Estimates for ideal, clean interfaces

[ML-estimated r2SCAN+rVV10] hexagonal LaZn5 (10-10) covered by cubic TbAs (100): work of separation = 1.76 J/m²